All values below are estimates from a machine-learned model of what the named method would give, not calculations or measurements. Some random noise has been added.

The binding energy of the complex for neutral pair from neutral constituents (positive means attraction) that ML-estimated HSE06 assigns to Pd on Ge's site next to interstitial W in diamond-cubic Ge (Fd-3m) is 1.73 eV.
The short answer is that the ML-estimated HSE06 binding energy (neutral pair from neutral constituents, energy released on pairing) for Y incorporated on the Ti sublattice next to Zn incorporated on the Ti sublattice in rutile (TiO2) is about 0.0 eV.
Density functional theory with ML-estimated HSE06 puts the complex binding energy (neutral defects, isolated defects minus complex) for the Va(O)-Al(i) associate in InGaZnO4 (indium gallium zinc oxide) (No. 10, an ordered alloy) at 0.14 eV.
Density functional theory with ML-estimated HSE06 puts the pairing energy (neutral pair from neutral constituents, positive means attraction) for Te on O's site next to interstitial O in wurtzite BeO (P63mc) at about 0.8 eV.
Evaluating the relaxed interfacial work of separation for a layer of Cu(111) on a substrate of VB(101) with 1.5e14 B atoms per square centimetre sandwiched between them (remark: this method has passed no lab check, and failed one on pairs that react) with ML-estimated r2SCAN+rVV10 gives about 3.6 J/m2.
The short answer is that the ML-estimated r2SCAN relaxed work of adhesion for a film of Pt3Sn(111) on S-terminated Ti2SC(0001) with a sheet density of 5.2e14 Cl atoms per cm² at the interface (remark: not checked against measurements) is about 0.13 J/m2.
Note that the ML-estimated HSE06 pairing energy for neutral pair from neutral constituents (> 0 is attractive) for a manganese interstitial defect adjacent to selenium on the carbon site (Mn_i–Se_C) in 4H-carborundum is 0.6 eV.
Going by ML-estimated HSE06, the binding energy (positive if they attract) (between neutral defects) for the Cr-Hf pair (Cr(Si)–Hf(i)) in Si-I should be 2.30 eV.
The value we adopt for the ML-estimated r2SCAN relaxed work of separation (impurity left on the energetically preferred surface) of Au(111) deposited over O at 0.94 monolayer coverage on Mo-terminated Mo2B(001) (remark: not checked against measurements) is 0.3 J/m2.
The binding energy (> 0 is attractive) for neutral defects for a substitutional boron impurity complexed with a substitutional lanthanum impurity in diamond cubic Si, according to ML-estimated HSE06, is 0.9 eV.
With the ML-estimated HSE06 functional, the binding energy of the complex (neutral pair from neutral constituents, > 0 is attractive) for a defect pair of a fluorine-for-oxygen substitution and interstitial platinum in tetragonal zirconium silicate (I4_1/amd, #141) works out to 1.4 eV.
With ML-estimated r2SCAN+rVV10, the relaxed work of separation (impurity left on the energetically preferred surface) for an overlayer of Cr(110) on VC(110) with 1.1e15 atoms/cm² of C at the buried interface (remark: this method has passed no lab check, and failed one on pairs that react) is about 3.41 J/m2.
The ML-estimated r2SCAN interface segregation energy (lowest-energy interface site minus semiconductor bulk site) for the Be_Si substitutional defect at the amorphous In0.8Nb0.2O1.7/Si(001) interface (remark: an idealized interface; a learned potential made the glass) is -1.68 eV.
For a single vanadium interstitial at the buried interface of CoSi2-covered SiGe(001) (remark: an idealized interface), the ML-estimated r2SCAN bulk-to-interface segregation energy is about -3.8 eV.
The trapping energy (energy released when the neutral cluster binds one more neutral interstitial) for one O atom in an interstitial position added to the vacancy-dopant cluster NV in Si, according to ML-estimated HSE06, is about 2.4 eV.
The entry for the Sn(100)/ZnWO4(010) boundary decorated with N at 1/3 monolayer coverage (remark: this method failed a lab check: a work of adhesion's change between two substrates) records the ML-estimated r2SCAN+rVV10 work of separation after relaxation as 0.8 J/m2.
